At the ML-r²SCAN level, rhombohedral Ag1 La4 Zn2 (R3̄m) shows a maximum plasma energy ħω_p of 2.88 eV. At the ML-r²SCAN+rVV10 level, the RbBr(100) (Fm3̄m)/AgScO₂(011̄2) (R3̄m) interface, lattice match 2 shows a potential step due to the interface dipole of -0.93 eV. At the ML-r²SCAN level, orthorhombic Co1 Hf2 Sc1 (Cmcm) shows a cohesion energy of 5.51 eV/atom. According to ML-r²SCAN+U shifted to the HSE06 gap, monoclinic Ag1 O2 Pt1 (C2/m) has a direct absorption edge (α = 10 μm⁻¹) of 2.28 eV. At the ML-r²SCAN level, monoclinic Ba3 O8 V2 (C2) shows an upper limit of the phonon spectrum of 913 cm⁻¹. At the ML-r²SCAN level, MgZr2Ga2 (P4/mbm) (remark: probably metallic, and in good metals electrons carry most of the heat) shows a minimum phonon thermal conductivity of 0.98 W/mK. At the ML-r²SCAN level, orthorhombic Ag2 Co3 S4 (Ibam) shows a zero-point vibrational energy (ZPVE) of 34.9 meV/atom. At the ML-r²SCAN level, tetragonal Ba1 Fe4 (I4/m) shows a R at λ = 550 nm of 50.0 %. According to ML-r²SCAN, trigonal K1 O6 Sb1 Te1 (P312) has a spin-orbit-corrected formation energy per atom of -1.49 eV/atom. At the ML-r²SCAN level, triclinic Fe1 Na4 O8 Sc3 (P1) shows an energetic preference for ferromagnetism over the lowest-lying alternative ordering of -3 meV per magnetic atom. At the ML-r²SCAN level, monoclinic Se3 Si1 Y1 (P2₁/c) (at 300 K) shows a coherence contribution to lattice thermal conductivity in percent of 35.6. According to ML-r²SCAN+rVV10 shifted to the HSE06 gap, triclinic C₁₀H₁₀CdI₂N₄ (P1̄) has a theoretical maximum power conversion efficiency of a 0.5 μm thick solar cell from direct absorption of 7.8 %. At the ML-r²SCAN+rVV10 level, monoclinic Ag1 In1 S1 Se1 (Cc) (at 300 K) shows a κ-weighted median phonon speed of 1.27 km s⁻¹. According to ML-r²SCAN+rVV10 with HSE06 band edges, CoPt(001) (P4/mmm) on a ZnSnSb₂(110) (I4̄2d) substrate (remark: this method failed a lab check) has a barrier height Φ_Bp of 0.10 eV. According to ML-r²SCAN, monoclinic Ni1 O5 P1 Sb1 (P2₁/c) has a vib. free energy (200 K) of 70.8 meV/atom. At the ML-r²SCAN+rVV10 with HSE06 band edges level, Os(0001) (P6₃/mmc) on a Ba₃SiO₅(112) (I4/mcm) substrate (remark: this method failed a lab check) shows a barrier height Φ_Bp of 1.14 eV.